A fitted model's guesses (not first-principles results):

Calculations on Li$_{2}$Ti$_{3}$Pd$_{2}$AuSn$_{3}$ (Imm2) with ML-HSEsol yield a high-frequency dielectric constant of 21.2.

Calculations on Na$_{2}$Zr$_{2}$Te$_{3}$O$_{11}$ (Fmm2) with ML-r²SCAN yield a high-frequency dielectric constant ε$_{∞}$ (r2SCAN) of 4.04.

With ML-r²SCAN, we obtain for Cd4TeS3 (Pba2) a high-frequency dielectric constant ε$_{∞}$ (r2SCAN) of 6.01.

With ML-HSE, we obtain for the nickel bismuth fluoride NiBi$_{2}$F$_{8}$ (C2/c) a high-frequency dielectric constant of 2.90.

Calculations on the lithium manganese oxide Li$_{3}$MnO$_{4}$ (Pmn2$_{1}$) with ML-HSE yield a high-frequency dielectric constant of 3.18.

With ML-r2SCAN and r2SCAN+rVV10, we obtain for ordered Mg$_{0.8}$Zn$_{0.2}$Se (P3m1) a high-frequency dielectric constant of 4.60.

Calculations on Mg$_{6}$Cd$_{6}$Sn$_{12}$AuP$_{23}$ (P1) with ML-r²SCAN yield a high-frequency dielectric constant ε$_{∞}$ (r2SCAN) of 10.8.

With ML-r²SCAN, we obtain for CaLa$_{2}$HfTi$_{3}$Al$_{2}$O$_{15}$ (P$\bar{4}$) a high-frequency dielectric constant ε$_{∞}$ (r2SCAN) of 4.89.

With ML-r²SCAN, we obtain for Be2ZnGa2S5 (P-1) a high-frequency dielectric constant ε$_{∞}$ (r2SCAN) of 5.68.

With ML-r²SCAN, we obtain for Mg2TiRhO2F8 (Amm2) a high-frequency dielectric constant of 3.52.

With ML-r²SCAN, we obtain for the bismuth indium sulfide BiInS (C2/m) a high-frequency dielectric constant ε$_{∞}$ (r2SCAN) of 9.9.

With ML-HSE, we obtain for InSiTe$_{3}$ (R$\bar{3}$) a high-frequency dielectric constant of 10.0.

Calculations on the cobalt zirconium oxide CoZrO$_{3}$ (Pnma) with ML-r²SCAN yield a high-frequency dielectric constant of 5.66.

Calculations on KSn$_{2}$(PO$_{4}$)$_{3}$ (R$\bar{3}$) with ML-r²SCAN yield a high-frequency dielectric constant of 2.69.

With ML-r²SCAN, we obtain for Rb2PtO2 (P-1) a high-frequency dielectric constant ε$_{∞}$ (r2SCAN) of 3.91.

Calculations on Sr$_{3}$Mg$_{3}$Ag$_{2}$Bi$_{6}$O$_{16}$ (Immm) with ML-r²SCAN yield a high-frequency dielectric constant ε$_{∞}$ (r2SCAN) of 5.40.